trigonal Ca$_2$TaCo$_6$Ge$_3$Ir$_{14}$ in No. 164
functional: ML-r2SCAN
wavelength at the reflectance minimum: 568 nm

Ca6Hf4Zn10Au15 in C2/m
functional: ML-r2SCAN
wavelength at the reflectance minimum: 489 nm

tetragonal Y$_5$Co$_4$Cu in No. 123
functional: ML-r2SCAN
wavelength at the reflectance minimum: 541 nm

cubic Hf$_3$ZrN in No. 221
functional: ML-r2SCAN
wavelength at the reflectance minimum: 476 nm

hexagonal Ag$_6$SnSi in No. 187
functional: ML-r2SCAN
wavelength at the reflectance minimum: 540 nm

monoclinic Mg$_{16}$AlCdSn$_3$ in No. 8
functional: ML-r2SCAN
wavelength at the reflectance minimum: 634 nm

SnSb2Te4 in Cmcm
functional: ML-r2SCAN+rVV10
wavelength at the reflectance minimum: 534 nm

orthorhombic Ag$_2$Bi$_3$Zn$_2$ in No. 65
functional: ML-r2SCAN
wavelength at the reflectance minimum: 513 nm

hexagonal Ti$_3$Mo$_4$W$_2$C$_9$ in No. 187
functional: ML-r2SCAN
wavelength at the reflectance minimum: 548 nm

Pd4Pb3 in P-3m1
functional: ML-r2SCAN
wavelength at the reflectance minimum: 472 nm

CeSbTe in P4/nmm
functional: ML-r2SCAN+rVV10
wavelength at the reflectance minimum: 546 nm

V4C3As in P63/mmc
functional: ML-r2SCAN
wavelength at the reflectance minimum: 408 nm

hexagonal SmGaPd in No. 189
functional: ML-r2SCAN
wavelength at the reflectance minimum: 498 nm

cubic MgZnSb$_2$Ir$_2$Ru$_2$ in No. 216
functional: ML-r2SCAN
wavelength at the reflectance minimum: 497 nm

Y7ScSi4C2 in P-1
functional: ML-r2SCAN
wavelength at the reflectance minimum: 466 nm

orthorhombic UCoNi in No. 74
functional: ML-r2SCAN
wavelength at the reflectance minimum: 505 nm

hexagonal La$_6$Mg$_{10}$Si$_6$Ag$_{11}$Pd$_3$ in No. 186
functional: ML-r2SCAN
wavelength at the reflectance minimum: 508 nm

Y2CuAu3Ni4 in Immm
functional: ML-r2SCAN
wavelength at the reflectance minimum: 473 nm

tetragonal Y$_2$NbMgO in No. 123
functional: ML-r2SCAN
wavelength at the reflectance minimum: 555 nm

tetragonal ScSn$_4$Ga$_5$ in No. 123
functional: ML-r2SCAN
wavelength at the reflectance minimum: 511 nm

orthorhombic CaMgPtSn in No. 36
functional: ML-r2SCAN
wavelength at the reflectance minimum: 558 nm

tetragonal ZrTi$_2$Ir$_3$Rh$_{12}$ in No. 123
functional: ML-r2SCAN
wavelength at the reflectance minimum: 531 nm

hexagonal Mg$_5$InSn$_3$ in No. 193
functional: ML-r2SCAN
wavelength at the reflectance minimum: 575 nm

orthorhombic CaOs$_2$B$_2$ in No. 70
functional: ML-r2SCAN
wavelength at the reflectance minimum: 533 nm